Q: What does ML-r²SCAN give for SrMnGe [P4/nmm] (remark: without LO-TO splitting)?
A: The ω_max(Γ) is 210 cm⁻¹.

Task: estimate the ML-r²SCAN result for CaB2O4 [P21/c] (remark: without LO-TO splitting).
Answer: ω_max(Γ) 1210 cm⁻¹

Task: estimate the ML-r²SCAN result for K₃Ta₃Si₂O₁₃ [P6̄2m, hexagonal] (remark: without LO-TO splitting).
Answer: ω_max(Γ) 1130 cm⁻¹

Task: estimate the ML-r2SCAN+U result for Sr2MnCl6 [P21/c] (remark: without LO-TO splitting).
Answer: ω_max(Γ) 263 cm⁻¹

Task: estimate the ML-r²SCAN result for RbNa₂Cu₃P₂ [R3̄m, rhombohedral] (remark: without LO-TO splitting).
Answer: ω_max(Γ) 371 cm⁻¹

Q: What does ML-r²SCAN give for Sc3CdAlS7 [P63] (remark: without LO-TO splitting)?
A: The ω_max(Γ) is 472 cm⁻¹.

Task: estimate the ML-r2SCAN+rVV10 result for Tl₂AuTaS₄ [Fddd, orthorhombic] (remark: without LO-TO splitting).
Answer: ω_max(Γ) 433 cm⁻¹

Q: What does ML-r²SCAN give for Ag₂CdZnCl₄ [I4̄2m, tetragonal] (remark: without LO-TO splitting)?
A: The ω_max(Γ) is 270 cm⁻¹.